Machine-learning estimates, not calculations

Formula & Symmetry & System & Functional & Result \\
\hline
β-Si3N4 & - & Be interstitial beside Ba substituting for Si & ML-HSE06 & neutral-state association energy 6.63 eV \\
α-quartz GeO2 & - & C_O substitution next to a Li_i interstitial & surrogate HSE06 & binding energy in the neutral charge state 2.42 eV \\
α-Al2O3 & R-3c & one Co atom in an interstitial position and a vacancy on the Al sublattice on neighbouring sites & estimated HSE06 & pair binding energy for a Fermi level at the valence band's top 0.67 eV \\
zinc-blende ZnSe & F-43m & one C atom in place of a host Se atom as a nearest neighbour of Ge at a site normally held by Zn & ML-predicted HSE06 & binding energy (positive if they attract) (C_Se(-2) + Ge_Zn(0) → C_Se–Ge_Zn(-2)) 0.71 eV \\
fluorite CaF2 & - & nearest-neighbor pair of niobium replacing a calcium atom and aluminum on the calcium site & ML-HSE06 & fixed-charge binding energy for Al_Ca(+1) + Nb_Ca(0) → Al_Ca–Nb_Ca(+1) 0.43 eV \\
diamond cubic Si & Fd-3m & Bi on the Si site paired with a Cl interstitial & ML-HSE06 & binding energy with pair and constituents neutral 0.58 eV \\
rutile SnO2 & - & single Sb atom replacing Sn immediately neighbouring Ti on the Sn sublattice & ML-predicted HSE06 & binding energy associated with Sb_Sn(+1) + Ti_Sn(0) → Sb_Sn–Ti_Sn(+1) 0.08 eV \\
monoclinic HfO2 & - & interstitial Li next to interstitial O & ML-estimated HSE06 & binding energy when E_F lies at the conduction band's bottom 0.44 eV \\